formula & space group & theory & hole effective mass [mₑ] \\
\hline
Ba7Cd2Zn4Hf4O21 & Cm & ML-r2SCAN & 1.71 \\